Estimates from a network trained on simulations for known or invented materials (not calculations)

Q: What does ML-r2SCAN with HSE06 band edges give for Pd$_{Ta}$ in InTaO$_{4}$ in P2/c (remark: further charges may be stable)?
A: The transition level above valence band (+1/0) is 1.31 eV.

Q: What does ML-HSE give for V$_{O}$ in SrO in Fm-3m (remark: further charges may be stable)?
A: The transition level above valence band (+1/0) is 3.90 eV.